| Compound | Symmetry | Case | Theory | Remark | Result |
|---|---|---|---|---|---|
| HfZr5Ti10Mn2C15 | C2/m, no. 12 | - | ML-r²SCAN | - | average phonon frequency 391 cm⁻¹ |
| FrYZnS3 | Cmcm | - | ML-r²SCAN+rVV10 shifted to the HSE06 gap | - | real part of the refractive index for E ∥ c at 589 nm 2.30 |
| Nb12AgB3Ir2S19 | P3m1, no. 156 | - | ML-r²SCAN | - | lightness in the CIE L*a*b* color space 70.5 |
| LaAg2Sn | P6_3/mmc, no. 194 | - | ML-r²SCAN | - | reflectivity at 633 nm 47.2 % |
| Ca(TaF6)F | Imma, no. 74 | - | ML-r²SCAN | - | Debye temperature from the mean phonon frequency 555 K |
| amorphous La66Nb30Zr4 oxide | - | - | ML-r²SCAN+rVV10 | a learned potential made the glass | avg. bond length 2.346 angstrom |
| BaZn3V | I4mm | - | ML-r²SCAN+rVV10 | - | density ρ 5.97 g/cm3 |
| AuZnAs | C2, no. 5 | - | ML-r²SCAN | - | universal anisotropy index (5G_V/GR + KV/KR − 6) 3.3 |
| Fr3MnH6 | Fm-3m | - | ML-r²SCAN | - | net spin moment 0.309 Bohr magnetons per atom |
| BiAlWO6 | P312, no. 149 | - | ML-r²SCAN | - | hole-polaron binding energy Eb 128 meV |
| Ba4ZnRe2O12 | C2/m, no. 12 | - | ML-r²SCAN shifted to the HSE06 gap | - | estimated excess of the optical onset over the energy gap 0.208 eV |
| Hf6Be3Ga3Ni6Bi3Os | C2/c, no. 15 | - | ML-r²SCAN shifted to the HSE06 gap with spin–orbit coupling | - | real part of the refractive index for E ∥ c at 589 nm 4.72 |
| K2Rh3Te6 | Pnnm | - | ML-r²SCAN+rVV10 | - | N(EF) 0.298 per eV per atom |
| Sc2Se3 (001)/CuGaSe2 (101), fit 2 | - | - | ML-r²SCAN+rVV10 with HSE06 band edges | - | CBM of Sc2Se3 relative to CuGaSe2 -0.19 eV |
| Na3Ga(PO4)2 | P-1, no. 2 | - | ML-r²SCAN | - | lattice vibrational free energy at 50 K 81.2 meV atom⁻¹ |
| In0.5Ga0.5As0.9375Sb0.0625/InP0.9375As0.0625 heterojunction on a (110) GaSb substrate | - | - | ML-HSE06 with spin–orbit coupling | - | estimated bandgap of InAs0.0625P0.9375 0.71 eV |
| Zr6Ge2As | P-62m | - | ML-r²SCAN | - | absorptance averaged over the solar spectrum in the opaque limit 43.7 % |
| Ca2PtCuHf4 | Amm2 | - | ML-r²SCAN | - | reflectivity at 550 nm 51.8 % |
| C2H10BGa | P2_12_12_1, no. 19 | - | ML-r²SCAN with spin–orbit coupling | - | spin-orbit-induced spin splitting in the conduction band 0.4 meV |
| InSe2 | Pbam, no. 55 | Cl_Se center, Δμ at the growth limit of lowest defect ΔHf | ML-r²SCAN+rVV10 with HSE06 band edges | further charges may be stable | E_form at the VBM (q = -1) 1.82 eV |
| La3InS6 | R3m | - | ML-r²SCAN+rVV10 and r²SCAN | - | electron effective mass including polaronic renormalisation 0.89 m_0 |
| SrYF6 (11-1) | C2/m, no. 12 | - | ML-r²SCAN+U | - | occupied surface-state energy relative to the VBM 0.212 eV |
| C10H2F4O2S | P-1, no. 2 | at a temperature of 300 K | ML-r²SCAN+rVV10 | - | κph ∥ c 1.75 W/mK |
| Li2HgSnSe2S2 | C2, no. 5 | - | ML-r²SCAN+rVV10 and r²SCAN | - | maximum longitudinal g coefficient 90 mV m/N |